These calculated values have been blurred a little, so none is exact

Within approximate HSE06, an extra F atom between lattice sites as a nearest neighbour of one O atom in place of a host C atom in 4H-SiC is found to have a +1/0 thermodynamic level below the CBM of 0.78 eV. C on O's site next to Mg on Zr's site in monoclinic ZrO2 was studied in approximate HSE06 (remark: the host may rearrange around C_O–Mg_Zr(+6); C_O–Mg_Zr(+6) may not be converged), where its transition level below conduction band (+6/+4) equals 5.07 eV. Within approximate HSE06, Si replacing an Al atom in wurtzite AlN is found to have a distance of the +1/-1 level below the conduction band of 0.02 eV. Within approximate HSE06, La occupying one Hf site adjacent to the H interstitial in HfZrO4 [Pc] (an ordered alloy) is found to have a transition level below conduction band (0/-2) of 1.88 eV.